Estimates, from a fitted model

Columns: ML-estimated shear modulus [GPa]; ML-estimated Knoop hardness [GPa]; ML-estimated Debye temperature θ_D [K]; ML-estimated melting point [K]
SiRhC2 is 87 14.6 517 1594
Mn₃GaON is 68 7.1 407 1381
Be₂GeO₃.₉₂N₀.₀₈ is 83 12.1 725 1906
Tm0.96Sc0.02Te0.98 is 25.3 1.82 178 2070
Mg(BrO3)2·2H2O is 19.5 2.41 347 567
MgNi is 39.9 2.05 396 1271
LaNi₁.₆₉Cu₀.₀₁P₂ is 61 5.7 404 1750
Ni0.04Ir0.96 is 198 2.40 396 2493